Surrogate-model predictions

crystal  theory  interface separation energy [J/m2]
monoclinic PbTi3O7(001) on top of rhombohedral RbTmS2(0001)  estimated r²SCAN+rVV10  0.66